Learned estimates of DFT results for possibly hypothetical materials (not first-principles results):

According to ML-r2SCAN+rVV10 with HSE06 band edges, a tetragonal Cu₂CdGeTe₄(001)/orthorhombic SrCO₃(101) stack has a valence offset (film less substrate) of 2.88 eV.

According to ML-r2SCAN, the (110) surface of Hf3CBi (space group Pm-3m) has a work function of 3.40 eV.

According to ML-r2SCAN+rVV10 and HSE06, monoclinic LiZrAgS₃ (space group #7) has an electronic permittivity of 7.15.

According to ML-r2SCAN with hybrid band edges, amorphous Dy0.6Hf0.4O1.7 on 4H-SiC (remark: a learned potential made the glass; this method failed a lab check; 4f levels left out) has an electron barrier of 0.30 eV.

At the ML-r2SCAN level, an amorphous SiO₂/HfO₂ gate stack with 75% B–25% Mo oxide dipole layer (remark: a learned potential made the glass; this method failed a lab check; the HfO2 is largely crystalline) shows a threshold shift of -0.197 V.

According to ML-r2SCAN, amorphous 58.3TiO₂·25.2Ta₂O₅·7.3Nb₂O₅·9.3SiO₂ (remark: a learned potential made the glass) has a static dielectric constant of 21.3.

According to ML-r2SCAN, hexagonal LiV₆Sn₆ (space group #191) has a plasma frequency of 2.15 eV.

At the ML-r2SCAN with HSE06 band edges level, a TaS₂/Si(111) Schottky contact, with interfacial Cl (remark: this method failed a lab check) shows an electron barrier of 0.26 eV.

According to ML-HSE06, Nb on Te's site in Te2O3F2 (space group P-1) (remark: further charges may be stable) has a transition level above valence band (0/-1) of 3.57 eV.

At the ML-r2SCAN+rVV10 with HSE06 band edges level, P42/mnm IrO2(110) on P-3m1 CaMg2Sb2(0001) (remark: this method failed a lab check) shows an electron barrier of 0.94 eV.

At the ML-r2SCAN+U level, ZnNiMnO4 (space group P4122) (at 300 K) shows an isotopically pure lattice thermal conductivity of 21.9 W/(m K).

At the ML-r2SCAN+rVV10 level, Ni(111) on Ta2Si(112) (CuAl2 structure) (remark: this method failed a lab check) shows a work of separation of 4.57 J/m².

At the ML-r2SCAN+rVV10 with HSE06 band edges level, cubic RuAl(110) on top of cubic GaAs(100) (remark: this method failed a lab check) shows an electron barrier of 0.94 eV.

At the ML-r2SCAN level, the Al–Ga exchange defect in monoclinic BiGa₂Al(BS₃)₄ (space group #5) (charge: 0) shows an energy to exchange two nearby atoms of -0.07 eV.

At the ML-r2SCAN level, a-ZrO₂ covered by largely disordered AgPb (remark: a learned potential made the glass) shows a unrelaxed work of separation of 0.32 J/m².

At the ML-r2SCAN level, the (102) surface of Sr2Zn3Ga (space group Fmmm) shows a surface energy of 0.72 J/m².

At the ML-r2SCAN level, orthorhombic Ni₄Sb₃Ru₃ (space group #62) shows a mean linear thermal expansion at 300 K of 11.2 ppm/K.

At the ML-r2SCAN+rVV10 level, cubic SrS(100)/SiO₂(101) [P4₁2₁2] (remark: this method failed a lab check) shows a work of separation of 1.52 J/m².

According to ML-HSE06, vanadium at the W position in rhombohedral tungsten diselenide (space group #160) (remark: further charges may be stable) has a transition level above valence band (0/-1) of 0.14 eV.

According to ML-r2SCAN, amorphous 74ZnO·16GeO₂·10WO₃ (remark: a learned potential made the glass) has a static dielectric constant of 12.7.

At the ML-HSE06 level, monoclinic Al₂Rh₂NpS₆ (space group #12) shows a predicted band gap of 0.80 eV.

According to ML-r2SCAN, a-ZrO₂ covered by Hf₃Bi, interfacial oxygen 2 nm⁻² (remark: a learned potential made the glass; this method failed a lab check) has an effective work function of 3.56 eV.

At the ML model of a dielectric-dependent hybrid+SOC level, the Sr₀.₅Pb₀.₅TiO₃–Ba₀.₅Ca₀.₅TiO₃ heterointerface, coherently strained to (001)-oriented BaTiO₃ (remark: this method failed a lab check) shows an electron barrier from the first layer into the second of -0.11 eV.

According to ML-r2SCAN with HSE06's shift, amorphous Mo80Sc11Al9 oxynitride with 6% N (remark: a learned potential made the glass; this method failed a lab check) has a predicted Tauc gap of 3.82 eV.

According to ML-r2SCAN, the (110) tetragonal TiZn₂Ga surface (space group #123) has a surface energy of 1.82 J/m².

According to ML-r2SCAN, the (001) tetragonal YAsS surface (space group #129) has a surface energy of 0.53 J/m².

According to ML-HSE06, PdSi(BO3)2 (space group R-3) has an electronic permittivity of 3.71.

According to ML-HSE06+SOC, the GaSb–In₀.₆₈₇₅Al₀.₃₁₂₅As heterointerface, coherently strained to (001)-oriented InP (remark: this method failed a lab check) has an electron barrier from the first layer into the second of -0.62 eV.

According to ML-r2SCAN with HSE06's shift, amorphous 54.7HfO₂·33.5SiO₂·8.4Nb₂O₅·3.4Ta₂O₅ (remark: a learned potential made the glass; this method failed a lab check) has a predicted Tauc gap of 4.57 eV.

At the ML-HSE06 level, monoclinic C₆H₂O₂Cl₄ (space group #14) shows a predicted band gap of 3.88 eV.

At the ML-r2SCAN level, Ti at infinite dilution in hexagonal platinum (space group #194) shows a heat of solution from its element of -4.04 eV.

According to ML-r2SCAN+rVV10 with HSE06 band edges, cubic ScSb(100) on top of tetragonal MgF₂(101) (remark: this method failed a lab check) has an electron barrier of 2.68 eV.